Rough figures, taken from calculations and perturbed at random

β-Si₃N₄ (P6₃/m), P-P pair (PSi–PSi) / approximate HSE06 (remark: P_Si–P_Si(-6) may not be converged; some electrons of P_Si–P_Si(-6) may be the host's own; some electrons of P_Si(-3) may be the host's own) / binding energy (positive if they attract) (P_Si(-3) + P_Si(-3) → P_Si–P_Si(-6)): -1.47 eV
low quartz (SiO₂), P-N pair (PSi–NO) / approximate HSE06 / binding energy (positive if they attract) (N_O(0) + P_Si(+1) → N_O–P_Si(+1)): 0.15 eV